Rough figures, taken from calculations and perturbed at random.

At the approximate HSE06 level, the charge-state transition level (−1/−3) under the CBM for the O–H complex (Oᵢ–Hᵢ) in hexagonal La₂O₃ (remark: the host may rearrange around H_i–O_i(-3); H_i–O_i(-3) may not be converged) is about 1.6 eV.
Result for the Ti–C complex (Ti_Hf–C_O) in monoclinic HfO₂, approximate HSE06 level, metastable charge-state transition level (−1/−2) referenced to the VBM: about 3.04 eV.
The E(solute at interface) − E(solute in bulk In₀.₅Ga₀.₅P) that approximate HSE06 assigns to Sc substituting for Al, Ga or In at the In₀.₅Al₀.₅P/In₀.₅Ga₀.₅P(001) interface (1.55 × 10¹⁴ atoms per square centimeter) is about -0.02 eV.
The approximate r²SCAN functional places the binding energy of the complex for (Ga_Sb-Hᵢ)′ formed from Ga_Sb′′ + Hᵢ• (energy cost of separating the pair) for the H–Ga complex (Hᵢ–Ga_Sb) in GaSb at about 1.47 eV.
The predicted binding energy of the complex for (Cl_S-Nb_Mo)× formed from Cl_S• + Nb_Mo′ (energy cost of separating the pair) for the Nb–Cl complex (Nb_Mo–Cl_S) in molybdenite (MoS₂) (P6₃/mmc), using approximate HSE06, is 0.97 eV.
Checked the approximate HSE06 metastable charge-state transition level (0/−1) under the CBM for the S–Li complex (S_O–Li_Zn) in ZnO and got about 2.0 eV.
With the approximate r2SCAN (VASP, relaxed) functional, the change in electron Schottky barrier height for Ga substituting for Si on the film side of the a-Ti₀.₅₀(Si,Ge)0.50/Si₀.₅Ge₀.₅ contact (site 3, coordinated to 6 Ti, 1 Ge and 1 Si, sample 9) works out to about -0.1 eV.
In the approximate PBE0 description of Nb on Hf's site next to interstitial F in monoclinic HfO2 (P21/c) (remark: Nb_Hf–F_i can rearrange into a lower defect; F_i can rearrange into a lower defect), the binding energy of the complex for (Nb_Hf-Fᵢ)′ formed from Nb_Hf× + Fᵢ′ (energy cost of separating the pair) is -0.04 eV.
